Estimates for ideal, clean interfaces

ML-predicted r²SCAN+rVV10 predicts that cubic TiRu (110) deposited on orthorhombic Ge₂ON₂ (110) (remark: this method failed a lab check: work of separation) has a work of separation of 2.99 J/m².

ML-predicted r²SCAN+rVV10 gives Fm-3m Ag(111) on F-43m ZnSe(110) (remark: this method failed a lab check: work of separation) a work of separation of 0.75 J/m².

ML-predicted r²SCAN+rVV10 predicts that the CoSi (110) (FeSi type)/RuAl (110) interface (remark: this method has passed no lab check, and failed one on pairs that react) has a work of separation of 3.79 J/m².

ML-predicted r²SCAN+rVV10 predicts that tetragonal FePt (101) deposited on cubic Ag₂O (110) (remark: this method failed a lab check: work of separation) has a work of separation of 2.32 J/m².

ML-predicted r²SCAN+rVV10 gives orthorhombic PtSi (011) deposited on tetragonal FePt (100) a work of separation of 3.44 J/m².

ML-predicted r²SCAN+rVV10 predicts that rhombohedral RbNdO₂ (0001) deposited on orthorhombic CaSO₄ (001) has a work of separation of 0.35 J/m².

ML-predicted r²SCAN+rVV10 predicts that tetragonal OsAl₂ (110) deposited on orthorhombic AlInN₂ (100) [wurtzite (11-20)] has a work of separation of 2.32 J/m².

ML-predicted r²SCAN+rVV10 gives NiAl(110) on MoC(10−11) (tungsten carbide structure) (remark: this method has passed no lab check, and failed one on pairs that react) a work of separation of 3.18 J/m².

ML-predicted r²SCAN+rVV10 gives tetragonal Mo₂N (101) deposited on orthorhombic ZrPtGe (001) a work of separation of 4.08 J/m².

ML-predicted r²SCAN+rVV10 predicts that cubic NbO (100) deposited on orthorhombic V₂B₃ (010) has a work of separation of 6.79 J/m².

ML-predicted r²SCAN+rVV10 predicts that Fm-3m NbN(100) on I4/mmm Cs2HgO2(110) (remark: this method failed a lab check: work of separation) has a work of separation of 1.19 J/m².

ML-predicted r²SCAN+rVV10 predicts that orthorhombic SiS₂ (010) deposited on orthorhombic BaZnF₄ (010) has a work of separation of 0.2 J/m².

ML-predicted r²SCAN+rVV10 gives orthorhombic ZrPtGe (100) deposited on cubic Cu₃VSe₄ (100) (remark: this method failed a lab check: work of separation) a work of separation of 2.56 J/m².

ML-predicted r²SCAN+rVV10 predicts that tetragonal CuAu (110) deposited on tetragonal Ca₄As₂O (001) (remark: this method failed a lab check: work of separation) has a work of separation of 1.34 J/m².

ML-predicted r²SCAN+rVV10 gives the KMgF₃ (110) (cubic perovskite type)/Al (001) interface (remark: this method failed a lab check: a work of adhesion's change between two substrates) a work of separation of 0.58 J/m².

ML-predicted r²SCAN+rVV10 predicts that Pnnm FeAs2(101) on P63/mmc InGaO3(11-20) has a work of separation of 1.42 J/m².